Throughout this document, values are a machine-learned model's estimates of what the named functional would produce, not calculations or measurements. Some random noise has been added.

According to surrogate r2SCAN, the dopant segregation energy (best interface site relative to the semiconductor interior, negative if the interface is preferred) for an extra sodium atom between lattice sites at the interface of Si(111) with an overlayer of Ta2Co (relaxed from COD 1524529) (remark: an idealized interface) equals -2.4 eV.
The table lists the surrogate HSE06 association energy (positive if bound) for neutral pair from neutral constituents for Ni on Ti's site next to interstitial Co in anatase TiO2 (I41/amd) as 3.9 eV.
We report the surrogate r2SCAN work of separation (relaxed separated slabs minus the joined interface, per unit area, with the impurity on its preferred side) for Rh(111)/KTaO3(110) with 11.9 phosphorus atoms per square nanometre between film and substrate (remark: not checked against measurements) as about 0.4 J m-2.
Surrogate r2SCAN puts the minimum segregation energy (interface minus semiconductor interior, at the most favourable site) for one iron atom in an interstitial position placed at the Sn0.6Zn0.4O1.6-on-Si(100) interface (remark: an idealized interface; a learned potential made the glass) at -0.63 eV.
The surrogate r2SCAN result for the interface segregation energy (referenced to the dopant inside the semiconductor, negative if the best interface site attracts it) of the Ge_Si substitutional defect where Y meets Si(110) (remark: an idealized interface) is -0.1 eV.
